A machine-learned model estimated all of the following values to approximate the stated functional; they are not calculations or measurements. Some random noise has been added.

The value we adopt for the ML-predicted DFT-r2SCAN film-substrate work of separation (including relaxation, with the impurity remaining on the surface where it is more stable) of the Ru(0001)/ZrO$_{2}$(-111) (baddeleyite type) stack with an amount of Zr equivalent to 0.14 ML between the layers (remark: not checked against measurements) is 1.2 J m⁻².
The impurity-modified work of separation obtained with ML-predicted DFT-r2SCAN for a film of Be(0001) on Ti-terminated aluminium diboride-type TiB$_{2}$(0001) with F at 14.2 atoms per nm² at the interface (remark: not checked against measurements) is about 0.2 J m⁻².
When Sn(100) on tugarinovite-type MoO$_{2}$(100) with 1.0e15 S atoms per square centimetre trapped beneath the film (remark: this method has passed no lab check, and failed one on pairs that react) is treated with ML-predicted r2SCAN+rVV10, the interfacial work of separation (both surfaces relaxed, impurity retained by the one that binds it more strongly) is about 1.2 J m⁻².
ML-predicted r2SCAN+rVV10 predicts the relaxed separation work (lower of the values for leaving the impurity on the film or on the substrate) for Si-terminated FeSi-type CoSi(111) coated with W(110), with Ti impurities at 1.3e15 cm⁻² at the boundary (remark: this method has passed no lab check, and failed one on pairs that react) to be 5.2 J m⁻².
For the work of separation for the Os(0001)/CrB-type VB(111) junction incorporating F impurities at 3.8e14 cm⁻² (remark: not checked against measurements), the ML-predicted DFT-r2SCAN value is about 2.2 J m⁻².
For the CuAu(101)/Zr-terminated aluminium diboride-type ZrB$_{2}$(0001) stack with 9.0 atoms of B per square nanometre between the layers (remark: this method has passed no lab check, and failed one on pairs that react), the ML-predicted r2SCAN+rVV10 relaxed work of adhesion is about 3.5 J m⁻².
Density functional theory with ML-predicted r2SCAN+rVV10 puts the work of separation (relaxed separated slabs minus the joined interface, per unit area, with the impurity on its preferred side) for an interface holding 9.8e14 F atoms per square centimetre between W(110) and andalusite-type Al$_{2}$SiO$_{5}$(001) (remark: this method failed a lab check: a work of adhesion's change between two substrates) at 1.3 J m⁻².
